{"compound": "SrFe2(P2O7)2", "space_group": "P-1", "method": "ML-HSE06", "electronic permittivity": 3.00}
{"compound": "Sr4Ca11ZnO16", "space_group": "I4/mmm", "method": "ML-r2SCAN", "remark": "without LO-TO splitting", "top optical phonon [cm⁻¹]": 523}